Crystal & Method & Remark & Static dielectric constant \\
\hline
amorphous Ag13Se51Te32S4 & ML-r²SCAN & a learned potential made the glass & 26.5 \\
amorphous Ta$_{2}$O$_{5}$/Al$_{2}$O$_{3}$-doped MgO (11.7 mol% Ta$_{2}$O$_{5}$ and 5.3 mol% Al$_{2}$O$_{3}$) & ML-r²SCAN & a learned potential made the glass & 12.7 \\
amorphous Si72B28 oxynitride with 39% N & ML-r²SCAN & a learned potential made the glass & 5.02 \\
a-SiO$_{2}$-Li$_{2}$O-B$_{2}$O$_{3}$-P$_{2}$O$_{5}$ (10.6 mol% Li$_{2}$O, 8.8 mol% B$_{2}$O$_{3}$ and 5.6 mol% P$_{2}$O$_{5}$, balance SiO$_{2}$) & ML-r²SCAN & a learned potential made the glass & 4.49 \\
amorphous Al85P15 oxide & ML-r²SCAN & a learned potential made the glass & 7.37 \\
a-TiO$_{2}$-Al$_{2}$O$_{3}$-MgO-ZrO$_{2}$ (28.4 mol% MgO, 18.3 mol% Al$_{2}$O$_{3}$ and 4.7 mol% ZrO$_{2}$, balance TiO$_{2}$) & ML-r²SCAN & a learned potential made the glass & 16.5 \\
a-BaO-ZnO-SiO$_{2}$ (29 mol% ZnO and 13 mol% SiO$_{2}$, balance BaO) & ML-r²SCAN & a learned potential made the glass & 14.9 \\
a-HfO$_{2}$-B$_{2}$O$_{3}$-SiO$_{2}$-SrO (10.6 mol% SiO$_{2}$, 8.5 mol% SrO and 6.4 mol% B$_{2}$O$_{3}$, balance HfO$_{2}$) & ML-r²SCAN & a learned potential made the glass & 14.7 \\
a-TiO$_{2}$-CaO-BaO (34 mol% CaO and 26 mol% BaO, balance TiO$_{2}$) & ML-r²SCAN & a learned potential made the glass & 15.6 \\
a-SiO$_{2}$-La$_{2}$O$_{3}$-TiO$_{2}$ (25.8 mol% La$_{2}$O$_{3}$ and 10.1 mol% TiO$_{2}$, balance SiO$_{2}$) & ML-r²SCAN & a learned potential made the glass & 13.1 \\
amorphous Al$_{2}$O$_{3}$-doped BaO (8.7 mol% Al$_{2}$O$_{3}$) & ML-r²SCAN & a learned potential made the glass & 17.0 \\
a-Al$_{2}$O$_{3}$-B$_{2}$O$_{3}$-TiO$_{2}$ (19 mol% B$_{2}$O$_{3}$ and 9.5 mol% TiO$_{2}$, balance Al$_{2}$O$_{3}$) & ML-r²SCAN & a learned potential made the glass & 8.0 \\